# Machine-learning estimates

With ML-r2SCAN meta-GGA, we obtain for MoLu2O6 (I41/acd) (T/K = 300) a κ_lat (grain size 100 nm) of 2.2 W/(m·K).
Calculations on TiSn2O4 (Pnma) (T/K = 300) with ML-r²SCAN+U yield a κ_lat (grain size 100 nm) of 1.3 W/(m·K).
With ML-r²SCAN+rVV10, we obtain for La2BaTe4 (Cmcm) (T/K = 300) a κ_lat (grain size 100 nm) of 0.8 W/(m·K).
With ML-r²SCAN+U, we obtain for ZrZn2O4 (R-3m) (T/K = 300) a κ_lat (grain size 100 nm) of 6 W/(m·K).
With ML-r2SCAN meta-GGA, we obtain for Al2CaSe2Te2 (Cccm) (T/K = 300) a κ_lat (grain size 100 nm) of 0.9 W/(m·K).
Calculations on Sc2S3 (P-31c) (at 300 K) with ML-r2SCAN meta-GGA yield a κ_lat (grain size 100 nm) of 3.4 W/(m·K).
Calculations on cobalt orthogermanate (Co2GeO4) (R-3m) (T/K = 300) with ML-r²SCAN+U yield a κ_lat (grain size 100 nm) of 12 W/(m·K).
Calculations on Mn3CdO6 (Cmmm) (T/K = 300) with ML-r2SCAN meta-GGA yield a κ_lat (grain size 100 nm) of 6 W/(m·K).
With ML-r²SCAN+rVV10, we obtain for ScRbGeSe3 (P21/m) (T/K = 300) a κ_lat (grain size 100 nm) of 1.2 W/(m·K).
Calculations on NbAlBaO5 (C2/c) (T/K = 300) with ML-r2SCAN meta-GGA yield a κ_lat (grain size 100 nm) of 3.0 W/(m·K).
Calculations on CeClF2 (Cmcm) (T/K = 300) with ML-r²SCAN+U yield a κ_lat (grain size 100 nm) of 2.3 W/(m·K).
With ML-r2SCAN meta-GGA, we obtain for BaNi(SeO3)2 (C2/c) (at 300 K) a κ_lat (grain size 100 nm) of 1.1 W/(m·K).
Calculations on K2GaSnSbF13 (C2) (at 300 K) with ML-r²SCAN+U yield a κ_lat (grain size 100 nm) of 0.6 W/(m·K).
Calculations on CoNd2BaS5 (I4/mcm) (T/K = 300) with ML-r2SCAN meta-GGA yield a κ_lat (grain size 100 nm) of 1.2 W/(m·K).
With ML-r²SCAN+rVV10, we obtain for BaAu2SnSeTe3 (P1) (at 300 K) a κ_lat (grain size 100 nm) of 0.42 W/(m·K).
With ML-r2SCAN meta-GGA, we obtain for MgSrTe2O6 (P21) (T/K = 300) a κ_lat (grain size 100 nm) of 1.0 W/(m·K).
Calculations on LaAsP (Pm) (T/K = 300) with ML-r2SCAN meta-GGA yield a κ_lat (grain size 100 nm) of 3.4 W/(m·K).
With ML-r2SCAN meta-GGA, we obtain for half-Heusler ZrFeTe (T/K = 300) a κ_lat (grain size 100 nm) of 15 W/(m·K).
Calculations on HgTbCsSe3 (Cmcm) (T/K = 300) with ML-r²SCAN+rVV10 yield a κ_lat (grain size 100 nm) of 0.8 W/(m·K).
With ML-r²SCAN+rVV10, we obtain for gallium(II) sulfide (GaS) (R3m) (T/K = 300) a κ_lat (grain size 100 nm) of 12 W/(m·K).
Calculations on Cu2Ca3O4F2 (I4/mmm) (T/K = 300) with ML-r2SCAN meta-GGA yield a κ_lat (grain size 100 nm) of 4.0 W/(m·K).
With ML-r²SCAN+U, we obtain for WAs2O7 (P21) (at 300 K) a κ_lat (grain size 100 nm) of 1.8 W/(m·K).
With ML-r2SCAN meta-GGA, we obtain for MoAl2Ca3O9 (P-3m1) (T/K = 300) a κ_lat (grain size 100 nm) of 5 W/(m·K).
With ML-r2SCAN meta-GGA, we obtain for BaSbO3F (Pnma) (T/K = 300) a κ_lat (grain size 100 nm) of 2.0 W/(m·K).